Estimates, from a fitted model

# ML-estimated photoelectric work function [electronvolts]; ML-estimated atomic volume [Å³]; ML-estimated formation enthalpy [eV/atom]; ML-estimated fusion temperature [kelvin]
La2B, 2.57 26.4 -0.22 1300
InNd3O6, 4.11 15.49 -3.3 2300
HgCoO2, 5.20 12.65 -0.9 1500
Bi1.8Fe0.2Te2O, 4.53 27.0 -0.53 890
Y0.1Er0.9, 3.20 30.7 -0.10 1700
La0.33Sr0.67N6, 4.46 14.91 0.01 830
GeW2S6, 5.35 19.90 -0.68 1400
Al2Te4Sn, 4.96 31.5 -0.52 1000
CsTiSe4, 3.97 30.4 -1.1 920
LiCl6, 5.77 25.3 -0.64 230
Sr7Ge39, 3.98 21.9 -0.23 840
Gd2C, 2.78 23.3 -0.42 1800
AsAuClF3, 5.74 19.13 -1.3 390
Re0.8Pt0.2, 5.15 14.67 -0.16 2800
MoNiP2, 4.96 13.30 -0.60 1700
CH6NSnF3, 4.92 10.12 -1.0 400